Estimates from a network trained on simulations (not simulated directly)

## a-TiO1.45N0.36 on top of SiGe
ML-r2SCAN with hybrid band edges results
remark: a learned potential made the glass; this method failed a lab check
electron injection barrier: 0.21 eV

## a-Mg2Nd2O5 on top of 4H-SiC
ML-r2SCAN with hybrid band edges results
remark: a learned potential made the glass; this method failed a lab check; 4f levels left out
electron injection barrier: 0.00 eV

## a-Pr0.7Nb0.3O1.8 on top of GaN
ML-r2SCAN with hybrid band edges results
remark: a learned potential made the glass; this method failed a lab check; 4f levels left out
electron injection barrier: 1.47 eV

## a-Ga0.6Sr0.4O1.3 on top of InAs
ML-r2SCAN with hybrid band edges results
remark: a learned potential made the glass; this method failed a lab check
electron injection barrier: 2.21 eV